A fitted model's guesses for possibly hypothetical materials (not simulated directly)

amorphous SbSe (atomic ratio Sb:Se = 26:74)
functional: ML-r2SCAN with HSE06's shift
remark: a learned potential made the glass; this method failed a lab check
predicted Tauc gap: 1.20 eV

amorphous InSeS (atomic ratio In:Se:S = 3:55:42)
functional: ML-r2SCAN with HSE06's shift
remark: a learned potential made the glass; this method failed a lab check
predicted Tauc gap: 1.70 eV

amorphous Hf56Zr44 oxynitride with 5% N
functional: ML-r2SCAN with HSE06's shift
remark: a learned potential made the glass; this method failed a lab check
predicted Tauc gap: 4.42 eV

amorphous GeAsTe (atomic ratio Ge:As:Te = 49:17:34)
functional: ML-r2SCAN with HSE06's shift
remark: a learned potential made the glass; this method failed a lab check
predicted Tauc gap: 0.36 eV